{"formula": "monoclinic AsBa2Sb2Sn2", "sg": "C2/m, No. 12", "xc": "ML-r²SCAN+rVV10", "G-modulus [GPa]": 14}
{"formula": "Pd2BiIr3O11", "sg": "Pn-3", "case": "neutral O vacancy, O-rich", "xc": "ML-r2SCAN meta-GGA", "formation enthalpy [eV]": 2.1}
{"formula": "Cu2GeSe3 (010) (Cc) with a KTaO3 (110) (Pm-3m) overlayer", "xc": "ML-r²SCAN+rVV10 with HSE06 band edges", "valence-band offset (KTaO3 minus Cu2GeSe3) [eV]": -3.3}
{"formula": "tetragonal HgMg2Te5Zn2", "sg": "I-4m2, No. 119", "xc": "ML-r²SCAN+rVV10", "average lattice thermal conductivity κL at 300 K without isotope scattering (Boltzmann transport equation, r2SCAN) [W m⁻¹ K⁻¹]": 1.9}
{"formula": "Pm-3m AuZn(100) on Fd-3m ZnGa2O4(100)", "xc": "ML-r²SCAN+rVV10 with HSE06 band edges", "remark": "this method failed a lab check", "electron barrier height [eV]": 0.7}
{"formula": "tetragonal AsCl6NaRb2", "sg": "I4/m, No. 87", "xc": "ML-HSE06 hybrid DFT", "predicted E_gap [eV]": 4.1}
{"formula": "amorphous Al0.8Ta0.2O0.91Ge0.39 on GaN", "xc": "ML-r²SCAN with hybrid band edges", "remark": "a learned potential made the glass; this method failed a lab check", "conduction-band offset ΔEc (barrier for electrons) [eV]": 1.5}
{"formula": "MgGa2GeN4", "sg": "I-4", "xc": "ML-r2SCAN meta-GGA", "r2SCAN-calculated ε_inf": 5.1}
{"formula": "triclinic Ca2O10PuSi2Ti", "sg": "P-1, No. 2", "xc": "ML-r2SCAN meta-GGA", "electron effective mass [m_e]": 16}
{"formula": "KTa0.75Nb0.25O3/KTa0.5Nb0.5O3, strained to LSAT (001)", "xc": "an ML model of a dielectric-dependent hybrid with spin–orbit coupling", "remark": "this method failed a lab check", "valence-band offset (KTa0.75Nb0.25O3 minus KTa0.5Nb0.5O3) [eV]": 0.0}
{"formula": "rhombohedral Hg3In2Mg12Te19Zn", "sg": "R3m, No. 160", "xc": "ML-r²SCAN+rVV10", "average lattice thermal conductivity κL at 300 K without isotope scattering (Boltzmann transport equation, r2SCAN) [W m⁻¹ K⁻¹]": 1.7}
{"formula": "BaSrTi2Ga2B2O12", "sg": "R-3", "xc": "ML-r²SCAN+rVV10", "heat of formation [eV atom⁻¹]": -2.9}
{"formula": "Nb (110) (Im-3m)/BaWO4 (001) (I41/a)", "xc": "ML-r²SCAN+rVV10", "remark": "this method failed a lab check", "work of separation (WoS) [J/m^2]": 1.5}
{"formula": "PbTe (100) (Fm-3m) with an Al2O3 (100) (C2/m) overlayer", "xc": "ML-r²SCAN+rVV10 with HSE06 band edges", "valence-band offset (Al2O3 minus PbTe) [eV]": -3.2}
{"formula": "cubic Cd3HgLaSc3", "sg": "Pm-3m, No. 221", "case": "(1 1 1) facet", "xc": "ML-r2SCAN meta-GGA", "surface energy [J/m^2]": 1.2}
{"formula": "monoclinic Ga3LaTe6", "sg": "P2, No. 3", "xc": "ML-HSE06 hybrid DFT", "predicted E_gap [eV]": 1.2}
{"formula": "AgClO4·H2O", "sg": "Pbca", "xc": "ML-HSE06 hybrid DFT", "predicted E_gap [eV]": 5.0}
{"formula": "orthorhombic Ag6Co2Ni", "sg": "Amm2, No. 38", "xc": "ML-r²SCAN+rVV10", "free-carrier plasma frequency [eV]": 5.0}
{"formula": "1L SnS2/ZrSiSe interface", "xc": "ML-r²SCAN+rVV10 with HSE06 band edges", "remark": "this method failed a lab check", "electron barrier height [eV]": 0.3}
{"formula": "Ta6S (10-1) (C2/c)/HfSiO4 (110) (I41/amd) contact", "xc": "ML-r²SCAN+rVV10 with HSE06 band edges", "remark": "this method failed a lab check", "electron barrier height [eV]": 2.0}
{"formula": "rhombohedral As2Ba3O6", "sg": "R-3m, No. 166", "xc": "ML-HSE06 hybrid DFT", "predicted E_gap [eV]": 4.4}
{"formula": "Ca2La2Y2Mg3In3", "sg": "Cm", "xc": "ML-r2SCAN meta-GGA", "bulk modulus K [GPa]": 42}
{"formula": "cubic Cu4FeLiO8", "sg": "F-43m, No. 216", "xc": "ML-HSE06 hybrid DFT", "electronic dielectric constant": 8}
{"formula": "PbWF6", "sg": "P-1", "xc": "ML-r²SCAN+U", "predicted E_gap [eV]": 2.1}